Surrogate-model predictions

ML-predicted r²SCAN+rVV10 predicts that W₅Si₃(101) covered by Ta(110) (remark: this method has passed no lab check, and failed one on pairs that react) has a work of interfacial separation per unit area of 4.75 J/m². ML-predicted r²SCAN+rVV10 gives tetragonal Y₂BiO₂(103) covered by CrB-type NiB(110) an interface separation energy of 1.95 J/m².